Machine-learning estimates, not calculations

With ML-predicted HSE06, we obtain for a complex of substitutional Al on the Ga sublattice and a La atom occupying a Ga site in β-Ga2O3 (remark: shallow levels aren't counted) a location of ε(+1/0) above the valence band edge of 0.6 eV.

Calculations on substitutional S on the O site as a nearest neighbour of C on the Zr sublattice in monoclinic ZrO2 with ML-estimated HSE06 (remark: shallow levels aren't counted) yield a +2/0 charge-state transition energy above the VBM of 2.15 eV.

Calculations on gallium in place of one cerium atom paired with magnesium substituting for cerium in ceria (CeO2) (Fm-3m) with ML-HSE06 (remark: shallow levels aren't counted) yield a transition level above valence band (0/-1) of 0.99 eV.

Calculations on Hf on Si's site next to interstitial Li in orthorhombic Si2N2O with surrogate HSE06 (remark: shallow levels aren't counted) yield an energy of the +1/-1 transition above the valence band top of 4.64 eV.

Calculations on the Zr_Ge-C_i pair in diamond-cubic Ge with ML-predicted HSE06 (remark: shallow levels aren't counted) yield a (+1/0) level measured from the valence band maximum of 0.17 eV.

Calculations on the Lu_Hf-V_Hf pair in polar orthorhombic HfO2 (Pca21) with estimated HSE06 (remark: shallow levels aren't counted) yield a transition level above valence band (0/-1) of 1.08 eV.

Calculations on interstitial Fe next to interstitial Li in wurtzite GaN with ML-predicted HSE06 (remark: shallow levels aren't counted) yield a ε(+3/+2) − E_V of 0.48 eV.

Calculations on Ga on Ge's site next to Pt on Si's site in zinc-blende SiGe (an ordered alloy) with surrogate HSE06 (remark: shallow levels aren't counted) yield a position of the 0/-1 level above the VBM of 0.47 eV.